Approximate values from a learned model for real and hypothetical materials (not calculations).

Ga1 In1 S2 (P63/mmc); ML-r2SCAN meta-GGA; estimated gap slope with log volume 2.34 eV
Ge2 Mn1 O7 Y2 (P-421m); ML-r2SCAN+U; estimated gap slope with log volume 0.86 eV
O10 P2 Sn2 Sr1 (Fddd); ML-r2SCAN meta-GGA; estimated gap slope with log volume -7.69 eV
Ga1 Mg2 O6 V1 (R3); ML-r2SCAN+U; estimated gap slope with log volume -0.33 eV
F14 Mg1 Mo2 Na1 (R3m); ML-r2SCAN+U+rVV10; estimated gap slope with log volume -0.01 eV
Cl14 Cr1 Zr6 (Cmce); ML-r2SCAN meta-GGA; estimated gap slope with log volume 0.62 eV
Cr2 Mg1 O8 Sr1 (R-3); ML-r2SCAN meta-GGA; estimated gap slope with log volume -0.12 eV